{"compound": "AsSb", "space_group": "R-3m", "method": "ML-r2SCAN+rVV10", "bulk modulus B0 [GPa]": 37.2}
{"compound": "Pt2TaSn(130)", "space_group": "Cmcm, orthorhombic", "method": "ML-DFT-r2SCAN", "work function φ [eV]": 4.62}
{"compound": "BiHf on amorphous HfO2", "method": "ML-DFT-r2SCAN", "remark": "a learned potential made the glass; this method failed a lab check", "effective work function [eV]": 3.56}
{"compound": "BaMn2SbP(130)", "space_group": "Cmcm, orthorhombic", "method": "ML-DFT-r2SCAN", "ionization energy [eV]": 3.54}
{"compound": "SrBaSn2", "space_group": "Pmc21, orthorhombic", "method": "ML-DFT-r2SCAN", "formation energy per atom [eV atom⁻¹]": -0.79}
{"compound": "CaMoSb4", "space_group": "P-62m, hexagonal", "method": "ML-PBE0", "formation energy per atom [eV atom⁻¹]": -0.26}
{"compound": "YSn3/AlN(000-1) interface", "method": "ML-r2SCAN with HSE06 band edges", "remark": "this method failed a lab check", "Ec − EF at the interface [eV]": 2.27}
{"compound": "ZnMn3Te4", "space_group": "P-43m, cubic", "system": "migration of the Zn vacancy, ion charge: 2, path: the easiest", "method": "ML-r2SCAN+rVV10 on a learned potential's paths", "migration barrier Em [eV]": 1.00}
{"compound": "crystalline Ta3Tl/ZrO2 gate stack", "method": "ML-DFT-r2SCAN", "remark": "a learned potential made the glass; this method failed a lab check", "effective work function [eV]": 3.70}
{"compound": "KMgF3(110) (cubic perovskite type)–Pd(001) interface", "method": "ML-r2SCAN+rVV10 with HSE06 band edges", "Ec − EF at the interface [eV]": 4.01}
{"compound": "β-AlGaO3/β-Al1.5In0.5O3 on β-Al0.25Ga1.75O3(010)", "method": "an ML model of a dielectric-dependent hybrid + spin-orbit coupling", "remark": "this method failed a lab check", "conduction band offset (β-Al1.5In0.5O3 relative to β-AlGaO3) [eV]": -0.34}
{"compound": "GaAs0.5Sb0.5/Zn0.25Cd0.3125Mg0.4375S0.75Se0.25 on InP(001)", "method": "ML-HSE06 + spin-orbit coupling", "remark": "this method failed a lab check", "valence band offset (GaAs0.5Sb0.5 relative to Zn0.25Cd0.3125Mg0.4375S0.75Se0.25) [eV]": 1.92}
{"compound": "crystalline RuW on amorphous HfSiO4 with 4.5 O/nm² between them", "method": "ML-DFT-r2SCAN", "remark": "a learned potential made the glass; this method failed a lab check", "effective work function [eV]": 4.93}
{"compound": "Pr3YN4", "space_group": "I-43m", "method": "ML-DFT-HSE06", "remark": "4f levels left out", "predicted E_gap [eV]": 0.83}
{"compound": "La5Si3/α-Ga2O3(0001) interface", "method": "ML-r2SCAN with HSE06 band edges", "remark": "this method failed a lab check", "Ec − EF at the interface [eV]": -0.01}
{"compound": "SrF2(110) (fluorite type)–Pt3Sn(111) interface", "method": "ML-r2SCAN+rVV10 with HSE06 band edges", "Ec − EF at the interface [eV]": 4.53}